Predictions of a model fitted to DFT

Compound & Symmetry & Functional & Remark & Result \\
\hline
Fm-3m Co2MnGe(100) with a C2/c BiVO4(010) overlayer & - & ML-r2SCAN+rVV10 & this method failed a lab check & work of separation 2.24 J/m2 \\
Sc3Hg2Cu & P4/mmm & ML-DFT (r2SCAN) & - & modulus of elasticity in shear 39.2 GPa \\
P6_3/mmc Cr2AlC(0001) deposited on Fm-3m HfO2(111) & - & ML-r2SCAN+rVV10 with HSE06 band edges & this method failed a lab check & φ_Bn 1.60 eV \\
Nb in Al at 400 K & - & ML-DFT (r2SCAN) & - & grain-boundary segregation free energy ΔG_seg -0.39 eV \\